{"formula": "Mg2CuTiO6", "sg": "R3", "case": "at 300 K", "xc": "ML-r2SCAN meta-GGA", "phonon thermal conductivity parallel to c [W/(m K)]": 8.0}
{"formula": "MgZnSnO4", "sg": "Imma", "case": "at 300 K", "xc": "ML-r2SCAN+U", "phonon thermal conductivity parallel to c [W/(m K)]": 19.0}
{"formula": "Sr₄LaCo₃GeSbO₁₂", "sg": "P1", "case": "at 300 kelvin", "xc": "ML-r2SCAN meta-GGA", "phonon thermal conductivity parallel to c [W/(m K)]": 1.94}
{"formula": "NaNdGeO₄", "sg": "Pnma", "case": "at 300 kelvin", "xc": "ML-r2SCAN meta-GGA", "phonon thermal conductivity parallel to c [W/(m K)]": 3.27}